Estimated by a model fitted to DFT

| Crystal | Space group | System | Theory | Remark | Result |
|---|---|---|---|---|---|
| α-quartz SiO2 | P3_221 | sulfur-on-oxygen substitution complexed with an yttrium-on-silicon substitution | surrogate HSE06 | shallow levels aren't counted | charge-state transition level (−/0) referenced to the VBM 3.48 eV |
| baddeleyite-type HfO2 | - | cadmium-on-hafnium substitution complexed with a copper interstitial defect | ML-estimated HSE06 | shallow levels aren't counted | charge-state transition level (+/2+) referenced to the VBM 0.29 eV |